Q: What does ML-r2SCAN+U give for V_Sr (q = 0) in strontium yttrium molybdenum oxide (Sr2YMoO6) (space group P-1, No. 2) (Sr-rich)?
A: The formation energy is 5.10 eV.